monolayer MoTe2 on Bi(0001) by ML-r²SCAN+rVV10 => work of separation without relaxation 0.30 J m-2
Ru(11-20)/PtS2 monolayer junction by ML-r²SCAN+rVV10 => work of separation without relaxation 4.72 J m-2
Al(110)/WSSe monolayer (S side down) junction by ML-r²SCAN+rVV10 => work of separation without relaxation 0.59 J m-2
TaN(110)/GaTe monolayer junction by ML-r²SCAN+rVV10 => work of separation without relaxation 1.56 J m-2
PtTe/WSSe monolayer (Se side down) junction by ML-r²SCAN+rVV10 => work of separation without relaxation 0.33 J m-2
monolayer PdS2 on TiN(100) by ML-r²SCAN+rVV10 => work of separation without relaxation 1.14 J m-2
monolayer GaS on CoSi2(110) by ML-r²SCAN+rVV10 => work of separation without relaxation 0.42 J m-2
Sb(01-12)/WS2 monolayer junction by ML-r²SCAN+rVV10 => work of separation without relaxation 0.35 J m-2
CoSi2(110)/HfS2 monolayer junction by ML-r²SCAN+rVV10 => work of separation without relaxation 0.53 J m-2
Al(100)/SnS2 monolayer junction by ML-r²SCAN+rVV10 => work of separation without relaxation 7.55 J m-2
Td-MoTe2/PdS2 monolayer junction by ML-r²SCAN+rVV10 => work of separation without relaxation 0.28 J m-2
Hf(10-10)/MoTe2 monolayer junction by ML-r²SCAN+rVV10 => work of separation without relaxation 1.74 J m-2
Pd(100)/GeS monolayer junction by ML-r²SCAN+rVV10 => work of separation without relaxation 2.96 J m-2
TiN(100)/Bi2Te3 monolayer junction by ML-r²SCAN+rVV10 => work of separation without relaxation 0.65 J m-2
Rh(110)/SnS monolayer junction by ML-r²SCAN+rVV10 => work of separation without relaxation 3.75 J m-2
PdBi2/ZrNCl monolayer junction by ML-r²SCAN+rVV10 => work of separation without relaxation 0.29 J m-2
monolayer WSi2N4 on Re(0001) by ML-r²SCAN+rVV10 => work of separation without relaxation 0.48 J m-2
Td-MoTe2/BiOBr monolayer junction by ML-r²SCAN+rVV10 => work of separation without relaxation 0.21 J m-2
TaSe2/ZrNCl monolayer junction by ML-r²SCAN+rVV10 => work of separation without relaxation 0.23 J m-2
Sc(0001)/PdS2 monolayer junction by ML-r²SCAN+rVV10 => work of separation without relaxation 6.79 J m-2
Pt(111)/MoSe2 monolayer junction by ML-r²SCAN+rVV10 => work of separation without relaxation 1.09 J m-2
Ti2CCl2/MoSi2N4 monolayer junction by ML-r²SCAN+rVV10 => work of separation without relaxation 0.29 J m-2
monolayer GeS on Sb(01-12) by ML-r²SCAN+rVV10 => work of separation without relaxation 0.40 J m-2
monolayer WSSe (S side down) on NiSi2(111) by ML-r²SCAN+rVV10 => work of separation without relaxation 0.35 J m-2